ML estimates for real and hypothetical materials (not first-principles results):

[ML-DFT (r2SCAN)] TiRe3B8 (P21/m, #11): heat of formation = -0.5 eV per atom
[ML-r2SCAN with HSE06 band edges] CaPoO3 (R3c), C on O's site (remark: further charges may be stable): (0/+) defect level above the top of the valence band = 2.3 eV
[ML-DFT (r2SCAN)] Ru2B3/silicon (110) contact: interfacial energy = 0.8 J/m²
[ML-DFT (r2SCAN)] K2TaH7 (C2/c, #15): m_e* = 1.6 m₀
[ML-DFT (r2SCAN)] Rb2C2O4 (Pbam, #55): compression modulus = 30 GPa
[ML-DFT (r2SCAN)] Ba2HF3 (Pn-3m): heat of formation = -3.2 eV per atom
[ML-r2SCAN+rVV10] TmCrS3 (P6322, #182), for T = 300 K: phonon thermal conductivity of the isotopically pure crystal = 5 W m⁻¹ K⁻¹
[ML-DFT (r2SCAN)] Sr3La2Mg6Zr6Ga6O33 (I4/mmm, #139): hole effective mass = 2.6 m₀